Estimates, from a fitted model

ML-estimated static dielectric constant ε(0):
monoclinic V5Ni2H3O16 (P2/c) 10.7
EuSi2FO4 7.4
NaSrBO3 10.4
Ti2Ca5C2O13 28.9
neodymium vanadium titanium oxide (NdVTiO6) 22.2
Li6Si4SnTe12 14.4
SnCdPAs 14.4
KHSeO4 6.0
Mn7CO12 14.6
MgMo2NiO8 8.6
cadmium bromide (CdBr) 13.4
Lu6Mn3FeSe13 13.1
Ca2CdGe2O7 12.5
lithium zinc fluoride (LiZnF3) 9.4
lutetium tantalum tin oxide (LuTaSnO6) 18.4
Ba2Ho0.9Er0.1NbCe0.018O6.036 39.8